# Predictions of a model fitted to DFT for real and hypothetical materials (not first-principles results)

ML-r2SCAN predicts that tantalum hafnium lanthanum oxide glass (Hf/(Ta+Hf+La) = 0.27, La/(Ta+Hf+La) = 0.11) (remark: a learned potential made the glass) has a static k value of 19.0.
ML-r2SCAN gives a-Si32.6B6.7O31.6N29.1 (remark: a learned potential made the glass) a static k value of 5.62.
ML-r2SCAN predicts that amorphous titanium germanium tantalum oxide (Ti0.73Ge0.21Ta0.06O2.03) (remark: a learned potential made the glass) has a static k value of 21.4.
ML-r2SCAN predicts that amorphous Si50Ta46Ca4 oxide (remark: a learned potential made the glass) has a static k value of 9.0.
ML-r2SCAN gives amorphous Zr84As16 oxide (remark: a learned potential made the glass) a static k value of 21.0.
ML-r2SCAN predicts that amorphous lanthanum aluminum niobium titanium oxide (La0.63Al0.21Nb0.09Ti0.07O1.625) (remark: a learned potential made the glass) has a static k value of 22.0.
ML-r2SCAN gives amorphous hafnium aluminum titanium oxide (Hf0.68Al0.2Ti0.12O1.9) (remark: a learned potential made the glass) a static k value of 18.1.
ML-r2SCAN predicts that a-Te-Sb-S (39 at.% Sb and 14 at.% S, balance Te) (remark: a learned potential made the glass) has a static k value of 41.8.
ML-r2SCAN predicts that a-Sb-Te-Se (37 at.% Te and 17 at.% Se, balance Sb) (remark: a learned potential made the glass) has a static k value of 41.8.
ML-r2SCAN gives amorphous As88Al12 oxide (remark: a learned potential made the glass) a static k value of 7.9.
ML-r2SCAN predicts that a-Se-Si-Zr (26 at.% Si and 6 at.% Zr, balance Se) (remark: a learned potential made the glass) has a static k value of 6.77.
ML-r2SCAN gives a-S-Sb-As-Ge (20 at.% Sb, 15 at.% As and 10 at.% Ge, balance S) (remark: a learned potential made the glass) a static k value of 12.3.
ML-r2SCAN gives amorphous Al70Ti30 oxide (remark: a learned potential made the glass) a static k value of 13.4.
ML-r2SCAN gives amorphous aluminum niobium silicon oxide (Al0.46Nb0.4Si0.14O1.97) (remark: a learned potential made the glass) a static k value of 11.6.
ML-r2SCAN predicts that amorphous Ni64Al36 oxide (remark: a learned potential made the glass) has a static k value of 10.8.
ML-r2SCAN predicts that amorphous indium silicon zinc oxide (In0.5Si0.4Zn0.1O1.65) (remark: a learned potential made the glass) has a static k value of 10.3.
ML-r2SCAN predicts that amorphous silicon magnesium boron yttrium oxide (Si0.56Mg0.36B0.06Y0.02O1.6) (remark: a learned potential made the glass) has a static k value of 6.21.
ML-r2SCAN predicts that amorphous aluminum phosphorus hafnium oxide (Al0.45P0.28Hf0.27O1.915) (remark: a learned potential made the glass) has a static k value of 8.5.
ML-r2SCAN predicts that amorphous zinc titanium barium tantalum oxide (Zn0.41Ti0.32Ba0.21Ta0.06O1.41) (remark: a learned potential made the glass) has a static k value of 16.5.
ML-r2SCAN gives a-Y31.8La13O31.5N23.8 (remark: a learned potential made the glass) a static k value of 23.2.
ML-r2SCAN predicts that a-Si30.8Ti8.2O26.8N34.1 (remark: a learned potential made the glass) has a static k value of 9.5.
ML-r2SCAN gives amorphous B68Ag32 oxide (remark: a learned potential made the glass) a static k value of 7.5.
ML-r2SCAN predicts that amorphous As26Ge27Ti47 (remark: a learned potential made the glass) has a static k value of 18.9.
ML-r2SCAN gives a-Si29.2Sr8.7O52.2N9.9 (remark: a learned potential made the glass) a static k value of 7.07.